Machine-learned estimates follow: all values approximate what the named method would give, and none is a calculation or measurement. Some random noise has been added.

Going by ML-predicted HSE06, the pairing energy (isolated neutral defects minus neutral pair, positive if bound) for substitutional Ru paired with an extra S atom between lattice sites at nearest-neighbour distance in Ge should be 1.34 eV.
Turning to a vacancy with three B on neighbouring lattice sites in Ge after capturing an extra W atom between lattice sites, the ML-predicted HSE06 trap binding energy (last interstitial only, all species neutral, positive if trapped) amounts to about 4.9 eV.
[ML-predicted HSE06] The complex binding energy (sum of the two neutral formation energies minus that of the neutral pair) for SiGe, ordered as zinc blende (the real alloy is random) containing a single Be atom replacing Si and the W_i defect as nearest neighbours is about 1.7 eV.
[ML-predicted HSE06] The binding energy (energy released when two neutral defects form a neutral pair) for one Nb atom in place of a host Si atom paired with Pt occupying one Si site at nearest-neighbour distance in silicon is 1.8 eV.
Checked the ML-predicted HSE06 neutral-pair binding energy for a pair of adjacent defects in SiGe (F-43m) comprising Au at a site normally held by Si and one Cd atom in place of a host Ge atom and got 1.16 eV.
For a system consisting of the Cr_i defect held at a vacancy with three Te on neighbouring lattice sites in Ge (remark: all defects neutral), the ML-predicted HSE06 incremental interstitial binding energy is about 1.09 eV.
The short answer is that the ML-predicted HSE06 neutral-pair binding energy (positive when the pair is more stable than its separate neutral parts) for SiGe (F-43m) containing Mg substituting for Ge and La at a site normally held by Ge as nearest neighbours is 1.74 eV.
The ML-predicted HSE06 complex binding energy (sum of the two neutral formation energies minus that of the neutral pair) for La on the Si sublattice immediately neighbouring the Br_Ge substitutional defect in SiGe, ordered as zinc blende (the real alloy is random) is 3.7 eV.
[ML-predicted HSE06] The neutral-pair binding energy for Te occupying one Ge site next to one Cd atom in place of a host Ge atom in germanium is 2.2 eV.
The defect-pair binding energy (all species neutral, positive for attraction) for the nearest-neighbour configuration of Cu on the Si sublattice and substitutional Ni on the Si site in SiGe, according to ML-predicted HSE06, is 0.5 eV.
